Formula	Space group	Method	Result
monoclinic Y4TiReO10	C2/m, #12	ML-r2SCAN+SOC	valence spin splitting 0.0 meV
In$_2$Zr$_4$Sc	P4$_2$/mnm	ML-DFT (r2SCAN)	plasmonic quality −ε1/ε2 at 633 nm 0.1
Mn2Ag3Pt7	Fmmm	ML-DFT (r2SCAN)	cohesive energy with spin-orbit coupling 4.5 eV/atom
AgYCa$_2$S$_4$	P2/m	ML-r2SCAN shifted to the HSE06 gap	birefringence at 589 nm 0.06